ML estimates for known or invented materials (not calculations).

Formula, Symmetry, System, Functional, Remark, Result
LiMgAl3Ag, R-3m, -, ML-DFT-r2SCAN, -, bulk modulus B_0 68 GPa
P6_3/mmc Mg(0001) on F-43m InP(110), -, -, ML-r2SCAN+rVV10, this method failed a lab check, work of separation W_sep 1.04 J/m²
BaLaAgTe3, Cmcm, "(010) surface, from the bulk band edges", ML-r2SCAN+rVV10, -, E_vac − E_VBM 3.36 eV
TiCoZnAl, F-43m, -, ML-DFT-r2SCAN, -, plasma frequency ω_p 1.02 eV
Sr0.5Ca0.5TiO3/LaGaO3 on BaZr0.75Sn0.25O3(001), -, -, an ML model of a dielectric-dependent hybrid+SOC, this method failed a lab check, conduction-band offset (LaGaO3 minus Sr0.5Ca0.5TiO3) 1.43 eV
Zn0.0625Cd0.9375Se/In0.625Al0.375As0.8125Sb0.1875 on InP(001), -, -, ML-HSE06+SOC, this method failed a lab check, valence-band offset (Zn0.0625Cd0.9375Se minus In0.625Al0.375As0.8125Sb0.1875) -0.89 eV
Li3Eu6Mg6Al3Cd2, P2/m, -, ML-r2SCAN+rVV10, -, rigidity modulus 21.2 GPa
BaHgSiS4, P2_1/m, -, ML-r2SCAN+rVV10, -, effective mass (holes) 1.10 m0
Ba3Hf2ZrO9, P-1, "neutral O vacancy, O-rich", ML-DFT-HSE06, -, defect formation energy 6.83 eV
Rb2KAu3Sb2, R-3m, -, ML-r2SCAN and r2SCAN+rVV10, -, high-frequency dielectric constant ε_∞ 8.7
"non-crystalline germanium-antimony-selenium (34 at.% Ge, 13 at.% Sb and 53 at.% Se)", -, -, ML-r2SCAN with HSE06's shift, a learned potential made the glass; this method failed a lab check, predicted optical band gap (Tauc) 1.15 eV
HgCd7Te8, F-43m, -, ML-r2SCAN+rVV10, -, conduction-band effective mass 0.082 m0
InMo6Te4S4, P1, -, ML-DFT-r2SCAN, -, formation energy -0.54 eV per atom
film of I4_1/amd YSi2(001) on F-43m BN(110), -, -, ML-r2SCAN+rVV10 with HSE06 band edges, this method failed a lab check, Schottky barrier Φ_n 2.60 eV
P6_3/mmc Ru(0001) on R-3c Ga2O3(0001), -, -, ML-r2SCAN+rVV10, this method failed a lab check, work of separation W_sep 1.71 J/m²
AcPSe, I4mm, -, ML-r2SCAN+rVV10, -, formation energy -1.70 eV per atom
YNi3In9, R32, (10-10) face, ML-DFT-r2SCAN, -, vacuum work function 4.16 eV
"non-crystalline hafnium-silicon-selenium (42 at.% Hf, 36 at.% Si and 22 at.% Se)", -, -, ML-r2SCAN+rVV10, a learned potential made the glass, energy of formation -0.73 eV per atom
Fm-3m NaBr(100)/Fdd2 Ag2O3(010), -, -, ML-r2SCAN+rVV10 with HSE06 band edges, -, valence-band offset (NaBr minus Ag2O3) -0.24 eV
K5RhAs2, R-3m, -, ML-r2SCAN+rVV10, -, predicted bandgap energy 0.00 eV
SrTiO3/Ba0.5Pb0.5Sn0.5Ti0.5O3 interface on a (001) K0.5Ag0.5TaO3 substrate, -, -, an ML model of a dielectric-dependent hybrid+SOC, this method failed a lab check, conduction-band offset (Ba0.5Pb0.5Sn0.5Ti0.5O3 minus SrTiO3) 0.81 eV
Ta(110) on LiYF4(112) (scheelite structure), -, -, ML-r2SCAN+rVV10 with HSE06 band edges, -, Schottky barrier Φ_n 3.61 eV
BiSb7Rh8S24, C2, -, ML-DFT-r2SCAN, -, bulk modulus B_0 52 GPa
Ta2Co4Cu3O14, Cmc21, -, ML-r2SCAN+U, -, bulk modulus B_0 208 GPa